ML estimates for real and hypothetical materials (not first-principles results).

Q: What does ML-r2SCAN+rVV10 with HSE06 band edges give for a gadolinium-on-lanthanum substitution in monoclinic LaBi$_3$Te$_6$ in No. 11 (at the allowed chemical potentials that minimize its formation energy) (remark: further charges may be stable)?
A: The formation energy in the +1 charge state with the Fermi level at the valence band maximum is 0.28 eV.

Q: What does ML-r2SCAN with HSE06 band edges give for an antimony-on-tin substitution in tetragonal Cd$_2$SnSiP$_4$ in No. 82 (at the allowed chemical potentials that minimize its formation energy) (remark: further charges may be stable)?
A: The formation energy in the +1 charge state with the Fermi level at the valence band maximum is 0.02 eV.

Q: What does ML-r2SCAN with HSE06 band edges give for interstitial H in SrSn(PO4)2 in C2/c (in the growth that favours it most) (remark: further charges may be stable)?
A: The formation energy in the +1 charge state with the Fermi level at the valence band maximum is -2.22 eV.

Task: estimate the ML-r2SCAN with HSE06 band edges result for a selenium antisite on the tellurium site in orthorhombic Ga$_6$Te$_5$Se in No. 36 (at the allowed chemical potentials that minimize its formation energy) (remark: further charges may be stable).
Answer: formation energy in the +1 charge state with the Fermi level at the valence band maximum 0.49 eV

Q: What does ML-r2SCAN with HSE06 band edges give for an oxygen-on-fluorine substitution in tetragonal KHF$_2$ in No. 140 (at the allowed chemical potentials that minimize its formation energy) (remark: further charges may be stable)?
A: The formation energy in the +1 charge state with the Fermi level at the valence band maximum is -0.40 eV.

Q: What does ML-r2SCAN+rVV10 with HSE06 band edges give for Sb on Cd's site in Cd6Po2SeS3 in Fdd2 (in the growth that favours it most) (remark: further charges may be stable)?
A: The formation energy in the +1 charge state with the Fermi level at the valence band maximum is 0.06 eV.

Task: estimate the ML-r2SCAN with HSE06 band edges result for interstitial H in Ba8In8O19 in Cm (in the growth that favours it most) (remark: further charges may be stable).
Answer: formation energy in the +1 charge state with the Fermi level at the valence band maximum -1.15 eV

Task: estimate the ML-r2SCAN with HSE06 band edges result for a holmium-on-magnesium substitution in orthorhombic cordierite Mg$_2$Al$_4$Si$_5$O$_{18}$ (at the allowed chemical potentials that minimize its formation energy) (remark: further charges may be stable).
Answer: formation energy in the +1 charge state with the Fermi level at the valence band maximum -2.97 eV

Task: estimate the ML-r2SCAN+rVV10 with HSE06 band edges result for an oxygen-on-selenium substitution in monoclinic Sn$_3$GeSe$_4$ in No. 6 (at the allowed chemical potentials that minimize its formation energy) (remark: further charges may be stable).
Answer: formation energy in the +1 charge state with the Fermi level at the valence band maximum 1.63 eV

Q: What does ML-r2SCAN+rVV10 with HSE06 band edges give for a bismuth vacancy defect in orthorhombic Bi$_2$S$_3$ in No. 62 (at the allowed chemical potentials that minimize its formation energy) (remark: further charges may be stable)?
A: The formation energy in the +1 charge state with the Fermi level at the valence band maximum is 0.32 eV.

Q: What does ML-r2SCAN+rVV10 with HSE06 band edges give for N on Te's site in Nb2KTe4 in P21/c (in the growth that favours it most) (remark: further charges may be stable)?
A: The formation energy in the +1 charge state with the Fermi level at the valence band maximum is 2.10 eV.

Q: What does ML-r2SCAN with HSE06 band edges give for Cl on O's site in Ba2Y2O5 in C2/m (in the growth that favours it most) (remark: further charges may be stable)?
A: The formation energy in the +1 charge state with the Fermi level at the valence band maximum is -1.37 eV.